However they are worded, all statements below give machine-learned estimates of the named method's results, not calculations or measurements. Some random noise has been added.

Here the separation energy per unit area (after relaxation, impurity kept on the side that minimizes the energy) for a film of W(110) on ScB2(10-11) (aluminium diboride structure) with an amount of S equivalent to 0.25 ML at the interface (remark: this method has passed no lab check, and failed one on pairs that react) is given by ML-estimated r2SCAN+rVV10 as 1.9 J/m².
The short answer is that the ML-estimated r2SCAN work of separation for the Ca(111)/rock salt-type TiN(110) boundary decorated with 1.3e15 C atoms per square centimetre (remark: not checked against measurements) is 1.5 J/m².
When SiO2(101) (α-cristobalite structure) coated with Cr(110), with 6.5 Cr atoms per square nanometre at the boundary (remark: this method failed a lab check: a work of adhesion's change between two substrates) is treated with ML-estimated r2SCAN+rVV10, the relaxed separation work (lower of the values for leaving the impurity on the film or on the substrate) is 0.6 J/m².
System: an overlayer of Ag(111) on Ca-ended CaTiO3(010) (orthorhombic perovskite structure) with H at 2.6 atoms per nm² at the buried interface (remark: this method failed a lab check: a work of adhesion's change between two substrates); functional: ML-estimated r2SCAN+rVV10; relaxed work of separation: 0.8 J/m².
What does ML-estimated r2SCAN+rVV10 give for the relaxed film-substrate work of separation of Ag(111)/pseudobrookite-type Ta3N5(110) with 7.1 O atoms per square nanometre between film and substrate (remark: this method failed its lab check)? 1.4 J/m2.
